ML-r2SCAN predicts that VGaSe2O2 [Pnc2] has a maximum shear piezoelectric coefficient d of 16.0 pC/N.
ML-r2SCAN predicts that NaGeON [#29] has a maximum shear piezoelectric coefficient d of 9.4 pC/N.
ML-r²SCAN+rVV10 and r²SCAN predicts that LiSrB$_3$S$_6$ [#9] has a maximum shear piezoelectric coefficient d of 9.3 pC/N.
ML-r2SCAN predicts that C$_9$H$_{10}$F$_6$O$_5$ [#4] has a maximum shear piezoelectric coefficient d of 11.4 pC/N.
ML-r²SCAN+U and HSE06 predicts that MnCr$_2$Ge$_2$SbO$_{12}$ [#102] has a maximum shear piezoelectric coefficient d of 0.63 pC/N.
ML-r²SCAN+rVV10 and r²SCAN gives BaPd$_2$Se$_3$ [#92] a maximum shear piezoelectric coefficient d of 1.87 pC/N.
ML-r2SCAN gives Na$_3$La$_3$(BSe$_3$)$_4$ [#186] a maximum shear piezoelectric coefficient d of 6.7 pC/N.
ML-r2SCAN predicts that Na$_3$VSe$_4$ [#215] has a maximum shear piezoelectric coefficient d of 51 pC/N.
ML-r²SCAN+rVV10 and r²SCAN gives Sr$_2$MgSbAs [#36] a maximum shear piezoelectric coefficient d of 17.0 pC/N.
ML-r2SCAN gives LiMg2InSn6Hg2P12 [I-4] a maximum shear piezoelectric coefficient d of 3.10 pC/N.
ML-r²SCAN+rVV10 and r²SCAN gives AgMgGaTe3 [Cm] a maximum shear piezoelectric coefficient d of 5.9 pC/N.
ML-r2SCAN predicts that MgBeSi$_2$As$_2$P$_2$ [#9] has a maximum shear piezoelectric coefficient d of 1.79 pC/N.
ML-r²SCAN+rVV10 and r²SCAN predicts that Cs$_2$Po$_3$ [#36] has a maximum shear piezoelectric coefficient d of 27.9 pC/N.
ML-r2SCAN gives BaCSi$_3$O$_9$ [#188] a maximum shear piezoelectric coefficient d of 1.12 pC/N.
ML-r2SCAN gives MgPdO$_3$ [#161] a maximum shear piezoelectric coefficient d of 4.3 pC/N.
ML-r2SCAN predicts that ordered Cd$_{0.8}$Mg$_{0.2}$S [#82] has a maximum shear piezoelectric coefficient d of 11.8 pC/N.
ML-r2SCAN gives BaZn(BTe$_3$)F [#174] a maximum shear piezoelectric coefficient d of 7.5 pC/N.
ML-r²SCAN+rVV10 and r²SCAN gives Ag$_2$MgGeSe$_4$ [#121] a maximum shear piezoelectric coefficient d of 12.6 pC/N.
ML-r2SCAN gives Hg$_4$BeS$_5$ [#82] a maximum shear piezoelectric coefficient d of 24.0 pC/N.
ML-r²SCAN+rVV10 and r²SCAN predicts that ordered Ba$_{0.5}$Sr$_{1.5}$ScBiS$_5$ [#36] has a maximum shear piezoelectric coefficient d of 14.4 pC/N.
ML-r²SCAN+U and HSE06 gives CaVFeSnF$_8$ [#115] a maximum shear piezoelectric coefficient d of 19.1 pC/N.
ML-r²SCAN+U and HSE06 predicts that SrTiSi2O7 [C2] has a maximum shear piezoelectric coefficient d of 15.4 pC/N.
ML-r²SCAN+rVV10 and r²SCAN predicts that Ba$_2$Cd$_3$SbTeRhS$_5$ [#119] has a maximum shear piezoelectric coefficient d of 16.2 pC/N.
ML-r2SCAN predicts that CaGd10In10HgO32 [P31c] has a maximum shear piezoelectric coefficient d of 1.75 pC/N.
ML-r2SCAN gives ScMoN$_3$ [#161] a maximum shear piezoelectric coefficient d of 137 pC/N.
ML-r²SCAN+rVV10 and r²SCAN predicts that ordered FeSe$_{1.5}$S$_{0.5}$ [#6] has a maximum shear piezoelectric coefficient d of 0.97 pC/N.
ML-r2SCAN predicts that NaScO$_2$ [#92] has a maximum shear piezoelectric coefficient d of 0.53 pC/N.
ML-r²SCAN+U and HSE06 predicts that Sr$_4$Ca$_4$TiSn$_3$O$_{16}$ [#36] has a maximum shear piezoelectric coefficient d of 4.5 pC/N.
ML-r2SCAN predicts that aluminium niobate [#30] has a maximum shear piezoelectric coefficient d of 24.3 pC/N.
ML-r²SCAN+U and HSE06 gives Ba$_2$YCu$_2$CoO$_7$ [#46] a maximum shear piezoelectric coefficient d of 7.3 pC/N.
ML-PBEsol+U predicts that La$_2$V$_3$Bi$_4$Se$_3$O$_{18}$ [#146] has a maximum shear piezoelectric coefficient d of 42 pC/N.
ML-r2SCAN predicts that NaLuO$_2$ [#92] has a maximum shear piezoelectric coefficient d of 0.48 pC/N.